Machine-learning estimates, not calculations

With ML-estimated DFT-HSE06, we obtain for Nb substituting for B complexed with a N-site vacancy in BN (F-43m, No. 216) (remark: shallow levels aren't counted) a (+/0) charge transition level above the VBM of 3.13 eV.

Calculations on Ca on Zr's site next to W on Zr's site in monoclinic ZrO2 (P21/c) with ML-predicted DFT-HSE06 (remark: shallow levels aren't counted) yield a (2+/0) charge transition level above the VBM of 0.88 eV.

With estimated DFT-HSE06, we obtain for Pd on Si's site next to Sn on Si's site in diamond cubic Si (Fd-3m) (remark: shallow levels aren't counted) a (+/0) charge transition level above the VBM of 0.36 eV.

Calculations on Te_i diffusion in O3SrTi (I4/mcm, No. 140) (tetragonal, +2 charge state) with ML-predicted DFT-r2SCAN yield a migration barrier of 1.26 eV.

Calculations on Co migration by the interstitial mechanism in LaAlO3 (R-3c) (rhombohedral, charge +2) with ML-DFT-HSE06 yield a migration barrier of 2.15 eV.

With estimated DFT-HSE06, we obtain for Au on C's site next to Be on C's site in C (Fd-3m) a complex binding energy (energy cost of separating the pair) for Au_C′ + Be_C′′ -> (Au_C-Be_C)′′′ of 0.35 eV.

Calculations on Zr substituting for Al complexed with an interstitial C atom in sapphire (Al2O3) with ML-predicted DFT-HSE06 yield a complex binding energy (energy cost of separating the pair) for Zr_Al^• + C_i′ -> (Zr_Al-C_i)^× of 1.78 eV.

Calculations on Mn substituting for W complexed with an interstitial Cl atom in tungstenite (S2W) (P6_3/mmc, No. 194) with ML-DFT-HSE06 yield a complex binding energy (energy cost of separating the pair) for Mn_W^× + Cl_i^• -> (Mn_W-Cl_i)^• of 0.6 eV.

Calculations on P on Si's site next to interstitial Co in HfSiO4 (I41/amd) with ML-estimated DFT-HSE06 yield a complex binding energy (energy cost of separating the pair) for P_Si^• + Co_i^•• -> (P_Si-Co_i)^••• of -0.87 eV.

With ML-predicted DFT-HSE06, we obtain for C substituting for La complexed with a La-site vacancy in hexagonal La2O3 (P-3m1, No. 164) (remark: shallow levels aren't counted) a (0/2-) charge transition level above the VBM of 1.49 eV.

With estimated DFT-HSE06, we obtain for C on F's site next to Y on Ca's site in CaF2 (Fm-3m) a complex binding energy (energy cost of separating the pair) for C_F^••••• + Y_Ca^• -> (C_F-Y_Ca)^•••••• of -1.95 eV.

With ML-estimated DFT-HSE06, we obtain for Ni substituting for Ga complexed with an interstitial Li atom in beta-Ga2O3 (C2/m, No. 12) a complex binding energy (energy cost of separating the pair) for neutral pair from neutral constituents of 3.35 eV.

Calculations on Mg on Hf's site next to Na on Hf's site in monoclinic HfO2 (P21/c) with ML-DFT-HSE06 yield a complex binding energy (energy cost of separating the pair) for EF at midgap of -1.1 eV.

Calculations on P substituting for Si complexed with Zn substituting for Si in 3C-CSi with ML-predicted DFT-HSE06 yield a complex binding energy (energy cost of separating the pair) for P_Si^• + Zn_Si^× -> (P_Si-Zn_Si)^• of 0.19 eV.

With estimated DFT-HSE06, we obtain for an interstitial Cu atom complexed with an interstitial Mn atom in Ge a complex binding energy (energy cost of separating the pair) for Cu_i^• + Mn_i^× -> (Cu_i-Mn_i)^• of 0.39 eV.

Calculations on diffusion of the Fe_Ti-V_Ti complex in O2Ti (P4_2/mnm, No. 136) (rutile, -5 charge state) with ML-estimated DFT-HSE06 yield a migration barrier of 1.67 eV.

With surrogate DFT-HSE06, we obtain for C substituting for O complexed with Y substituting for Si in α-quartz O2Si a complex binding energy (energy cost of separating the pair) for neutral pair from neutral constituents of 2.79 eV.

With ML-predicted DFT-r2SCAN, we obtain for diffusion of the Ta_Al-V_Al complex in AlN (-1 charge state) a migration barrier of 2.94 eV.

With ML-estimated DFT-HSE06, we obtain for B substituting for Ga complexed with Ti substituting for Ga in AsGa (remark: shallow levels aren't counted) a (+/0) charge transition level above the VBM of 0.61 eV.

With ML-DFT-r2SCAN, we obtain for Cu_i diffusion in BeO (P6_3mc, No. 186) (wurtzite, -1 charge state) a migration barrier of 0.68 eV.

Calculations on Re on In's site next to Sc on In's site in CuAu-I ordered InGaAs2 (P-4m2) (an ordered alloy) with ML-DFT-HSE06 (remark: shallow levels aren't counted) yield a (2+/+) charge transition level above the VBM of 0.12 eV.

With estimated DFT-HSE06, we obtain for Cd on Si's site next to Fe on Si's site in Si2N2O (Cmc21) (remark: shallow levels aren't counted) a (3-/4-) charge transition level above the VBM of 5.49 eV.

Calculations on diffusion of the Ba_Zn-V_Zn complex in SZn (F-43m, No. 216) (zinc-blende, -2 charge state) with ML-predicted DFT-r2SCAN yield a migration barrier of 1.87 eV.

With surrogate DFT-r2SCAN, we obtain for Ge_i diffusion in Cu2O (Pn-3m, No. 224) (cuprite, +4 charge state) a migration barrier of 0.83 eV.